Estimates for ideal, clean interfaces

film of Tl(0001) on TiSi(001); ML-r²SCAN+rVV10 (remark: this method has passed no lab check, and failed one on pairs that react); work of separation: 1.32 J/m²
cubic YPt₂(111) grown on hexagonal Ti₃AlC₂(0001); ML-r²SCAN+rVV10; work of separation: 4.95 J/m²
film of Y(0001) on V-terminated V₂AlC(0001); ML-r²SCAN+rVV10 (remark: this method has passed no lab check, and failed one on pairs that react); work of separation: 3.2 J/m²
cubic Cs(110) grown on rhombohedral KLaS₂(10-11); ML-r²SCAN+rVV10 (remark: this method failed a lab check: work of separation); work of separation: 0.35 J/m²
P63/mmc PdTe(0001) on Pnma Sr3SiO(100); ML-r²SCAN+rVV10 (remark: this method failed a lab check: work of separation); work of separation: 2.05 J/m²
P63/mmc NbSe2(0001) on P-3m1 SrMg2N2(10-11); ML-r²SCAN+rVV10 (remark: this method failed a lab check: work of separation); work of separation: 0.83 J/m²
monoclinic Pd₅B₂(100) grown on cubic LuIr₂(110); ML-r²SCAN+rVV10; work of separation: 3.94 J/m²
hexagonal MoP(0001) grown on tetragonal SrGa₄(101); ML-r²SCAN+rVV10; work of separation: 3.6 J/m²
rhombohedral HgIn(10-14) grown on rhombohedral CaSnO₃(01-12); ML-r²SCAN+rVV10 (remark: this method failed a lab check: work of separation); work of separation: 0.88 J/m²
TiAl(101) on TaC(110) (rock salt structure); ML-r²SCAN+rVV10 (remark: this method has passed no lab check, and failed one on pairs that react); work of separation: 4.37 J/m²
tetragonal NbPd₃(112) grown on rhombohedral CrBr₃(0001); ML-r²SCAN+rVV10 (remark: this method failed a lab check: work of separation); work of separation: 0.58 J/m²
trigonal SiTe₂(01-11) grown on cubic VIr₃(100); ML-r²SCAN+rVV10; work of separation: 3.64 J/m²